ML-HSE06 + SOC predicts that the junction between In₀.₂₅Al₀.₂₅Ga₀.₅As and Al₀.₃₇₅In₀.₆₂₅P on a (001) GaAs substrate (remark: this method failed a lab check) has a hole barrier from the first layer into the second of 0.59 eV.
ML-HSE06 + SOC predicts that the junction between Zn₀.₈₇₅Cd₀.₁₂₅Se₀.₁₈₇₅Te₀.₈₁₂₅ and Ga₀.₆₂₅Al₀.₃₇₅Sb on a (001) GaSb substrate (remark: this method failed a lab check) has a hole barrier from the first layer into the second of -0.66 eV.